Estimates for ideal, clean interfaces

Crystal & Method & Remark & Work per unit area to separate the interface into two free surfaces [J/m²] \\
\hline
Pnnm Pd2B(010) on R-3m YOF(0001) & ML-predicted r2SCAN+rVV10 & this method failed a lab check: work of separation & 0.52 \\
film of Pm-3m VRh$_3$(100) on Fm-3m calcium sulfide (100) & ML-predicted r2SCAN+rVV10 & this method failed a lab check: work of separation & 1.38 \\
P-3m1 TiTe2(0001) on P63/mmc Hf2S(10-12) & ML-predicted r2SCAN+rVV10 & - & 1.95 \\
film of I4/mmm TiGa$_3$(001) on I4/mmm Sr$_2$ZnN$_2$(110) & ML-predicted r2SCAN+rVV10 & this method failed a lab check: work of separation & 2.04 \\